## tetragonal LaCu₂GaAl intermetallic in I4mm
ML-r²SCAN results
quasi-static Q_LSPR (−ε_1/ε_2) at 633 nm: 0.3

## triclinic As₅La₆Rb₃Se₁₅ in P1
ML-r²SCAN results
band gap E_g neglecting spin-orbit coupling (r2SCAN): 1.1 eV